# Approximate values from a learned model for known or invented materials (not simulated directly)

Within ML-r²SCAN+rVV10, MgAu(110) grown on copper gallium sulfide (110) (remark: this method failed a lab check) is found to have a work of separation of 1.10 J/m².
C on N's site in Mg2TaN3 (C2/m) was studied in ML-HSE06 hybrid DFT (remark: further charges may be stable), where its transition level above valence band (+1/0) equals 0.19 eV.
the Ni2Al(211) surface (I4/mcm) was studied in ML-r2SCAN meta-GGA, where its work function equals 4.69 eV.
SrCa3Fe4F16 (I4/mcm) was studied in ML-HSE06 hybrid DFT, where its electronic permittivity equals 2.24.
Within ML-r2SCAN meta-GGA, CuYMo2O8 (C2/c) (remark: without LO-TO splitting) is found to have a highest zone-center phonon of 851 cm⁻¹.
the rhodium(111)/single-layer gallium telluride contact was studied in ML-r²SCAN+rVV10, where its unrelaxed work of separation equals 1.46 J/m².
ordered Li3Mg1.2Zn0.8NpO6 (C2/m) was studied in ML-r2SCAN meta-GGA, where its electron effective mass equals 12.3 electron masses.
Bi5Ga2O12 (C2/m) was studied in ML-HSE06 hybrid DFT, where its predicted band gap equals 0.00 eV.
amorphous 86.4TiO2–13.6Ta2O5 (mol%) was studied in ML-r2SCAN meta-GGA (remark: a learned potential made the glass), where its static dielectric constant equals 27.9.
Cs4Cu2Cd5S8 (Pban) was studied in ML-r²SCAN, quasi-harmonic to first order, where its mean linear thermal expansion at 300 K by r2SCAN equals 22.1 10⁻⁶/K.
Within ML-r2SCAN meta-GGA, amorphous 56TeO2–30SiO2–14ZrO2 (mol%) (remark: a learned potential made the glass) is found to have a static dielectric constant of 13.6.
Mn4RuAl5 (P4/mmm) was studied in ML-r2SCAN meta-GGA, where its plasma frequency equals 3.52 eV.
Ba3BiO (Pm-3m) was studied in ML-r2SCAN meta-GGA, where its shear modulus equals 22.5 GPa.
Sc2GeO5 (P21/c) was studied in ML-PBE0 (remark: without LO-TO splitting), where its highest zone-center phonon equals 872 cm⁻¹.
sodium metathioborate (R-3c) was studied in ML-r2SCAN meta-GGA, where its static dielectric constant equals 8.3.
Within ML-r²SCAN, quasi-harmonic to first order, ZrSrN (I41md) is found to have a mean linear thermal expansion at 300 K by r2SCAN of 7.9 10⁻⁶/K.
Substitutional vanadium on the Ga site in ordered Ga0.875Al0.125P (F-43m) was studied in ML-r²SCAN with HSE06 band edges (remark: further charges may be stable), where its transition level above valence band (+1/0) equals 0.18 eV.
Within ML-r²SCAN+rVV10, amorphous 58.9Al2O3–19.6La2O3–21.4PbO (mol%) (remark: a learned potential made the glass) is found to have a density of 4.77 g/cm³.
BaSc2O3S (Imm2) was studied in ML-HSE06 hybrid DFT, where its predicted band gap equals 4.14 eV.
Within ML-r2SCAN meta-GGA, Te4Ru2Cu (C2/c) is found to have a plasma frequency of 1.96 eV.
Within ML-r²SCAN+rVV10, the (101) surface of Cu3MnTe4 (I-42m) is found to have a work function of 5.33 eV.
Within ML-r²SCAN+rVV10, iron diselenide (001) grown on magnesium tetraboride (001), lattice match 3 (remark: this method failed a lab check) is found to have a work of separation of 2.07 J/m².
A neutral vacancy on the Sb sublattice (V_{Sb}) in Ru2InSb5 (Pnma) (Sb-rich) was studied in ML-r2SCAN meta-GGA, where its formation energy equals 2.34 eV.
Within ML-r²SCAN with HSE06's shift, amorphous Sb48S31Ta21 (remark: a learned potential made the glass; this method failed a lab check) is found to have a predicted Tauc gap of 0.98 eV.